Predictions of a model fitted to DFT (not calculations)

## melt-quenched amorphous 75.2K2O–8.3B2O3–16.5TiO2 (mol%)
ML-r2SCAN with HSE06's shift results
remark: a learned potential made the glass; this method failed a lab check
estimated optical band gap (Tauc): 3.47 eV

## amorphous Mg47Si47B6 oxynitride with 27% N
ML-r2SCAN with HSE06's shift results
remark: a learned potential made the glass; this method failed a lab check
estimated optical band gap (Tauc): 5.14 eV